Estimated by a model fitted to DFT

1. Fm-3m Cu(111) on Pnma Ni2Si(100): ML-predicted r2SCAN+rVV10 work of separation (WoS) 3.19 J/m2
2. P6$_{3}$/mmc TiSe(10$\bar{1}$0) covered by P$\bar{3}$m1 Zr$_{5}$Te$_{6}$(11$\bar{2}$0): ML-predicted r2SCAN+rVV10 work of separation (WoS) 1.15 J/m2
3. CuZn(110) on Mo5Si3(101) (W5Si3 structure): ML-predicted r2SCAN+rVV10 (remark: this method has passed no lab check, and failed one on pairs that react) interfacial cleavage energy 3.14 J/m2
4. Pnma Ca$_{2}$Si(001) covered by Imma BaAg$_{2}$(011): ML-predicted r2SCAN+rVV10 (remark: this method failed a lab check: work of separation) work of separation (WoS) 0.94 J/m2
5. I4/mmm NbPd$_{3}$(101) covered by Pm$\bar{3}$m AuZn(110): ML-predicted r2SCAN+rVV10 work of separation (WoS) 3.5 J/m2
6. P2$_{1}$/m Zn$_{3}$Mo$_{2}$O$_{9}$(001) covered by R$\bar{3}$m CdCN$_{2}$(01$\bar{1}$2): ML-predicted r2SCAN+rVV10 work of separation (WoS) 0.76 J/m2
7. Pnma Pt$_{2}$Ge$_{3}$(100) covered by P6/mmm NbB$_{2}$(0001): ML-predicted r2SCAN+rVV10 work of separation (WoS) 3.97 J/m2
8. Pnnm CaBr2(010) on P42/mnm MgH2(110): ML-predicted r2SCAN+rVV10 work of separation (WoS) 0.63 J/m2
9. Imma BaPbO$_{3}$(100) covered by P4/mmm TiAlN$_{2}$(110) [rock salt (100)]: ML-predicted r2SCAN+rVV10 (remark: this method failed a lab check: work of separation) work of separation (WoS) 3.55 J/m2
10. Fd$\bar{3}$m Ca$_{2}$Ta$_{2}$O$_{7}$(110) covered by Pm$\bar{3}$m BaZrO$_{3}$(110): ML-predicted r2SCAN+rVV10 work of separation (WoS) 1.41 J/m2
11. F$\bar{4}$3m AgI(111)B covered by P4/mmm MnIr(101): ML-predicted r2SCAN+rVV10 (remark: this method failed a lab check: work of separation) work of separation (WoS) 1.27 J/m2
12. Pm-3m YPd3(100) on I-42d CdGeAs2(100): ML-predicted r2SCAN+rVV10 (remark: this method failed a lab check: work of separation) work of separation (WoS) 2.43 J/m2
13. Fm$\bar{3}$m GeTe(110) covered by I4/mmm WSi$_{2}$(101): ML-predicted r2SCAN+rVV10 (remark: this method failed a lab check: work of separation) work of separation (WoS) 1.42 J/m2
14. F$\bar{4}$3m AlP(100) covered by I4/mmm OsAl$_{2}$(001): ML-predicted r2SCAN+rVV10 work of separation (WoS) 1.89 J/m2
15. P6$_{3}$/mmc MnBi(10$\bar{1}$0) covered by Im$\bar{3}$m V(110): ML-predicted r2SCAN+rVV10 work of separation (WoS) 2.71 J/m2
16. Pm-3m NdCd(100) on C2/m Ni3Sn4(001): ML-predicted r2SCAN+rVV10 work of separation (WoS) 2.61 J/m2
17. Fm$\bar{3}$m Al(111) covered by C2/m Nb$_{2}$Se(001): ML-predicted r2SCAN+rVV10 work of separation (WoS) 1.15 J/m2
18. P4$_{2}$/mnm FeF$_{2}$(001) covered by Pnma PbCl$_{2}$(100): ML-predicted r2SCAN+rVV10 work of separation (WoS) 0.66 J/m2
19. Pm$\bar{3}$m Ti$_{3}$InN(111) covered by Im$\bar{3}$m Nb(111): ML-predicted r2SCAN+rVV10 work of separation (WoS) 3.58 J/m2
20. Fm$\bar{3}$m CeO$_{2}$(111) covered by Pm$\bar{3}$m ZrIr$_{3}$(100): ML-predicted r2SCAN+rVV10 (remark: this method failed a lab check: work of separation) work of separation (WoS) 2.25 J/m2
21. Pm$\bar{3}$m Ca$_{3}$BiN(110) covered by I4/mcm Mo$_{5}$Si$_{3}$(110): ML-predicted r2SCAN+rVV10 (remark: this method failed a lab check: work of separation) work of separation (WoS) 1.77 J/m2
22. I4/mcm Zr2Ni(110) on P-3m1 SrMg2Sb2(0001): ML-predicted r2SCAN+rVV10 (remark: this method failed a lab check: work of separation) work of separation (WoS) 1.94 J/m2
23. Fddd BaAu$_{2}$P$_{4}$(001) covered by Fd$\bar{3}$m YPt$_{2}$(100): ML-predicted r2SCAN+rVV10 (remark: this method failed a lab check: work of separation) work of separation (WoS) 2.59 J/m2
24. Cmcm Fe$_{3}$Al$_{2}$Si$_{4}$(010) covered by P6$_{3}$/mmc Ru(0001): ML-predicted r2SCAN+rVV10 work of separation (WoS) 4.27 J/m2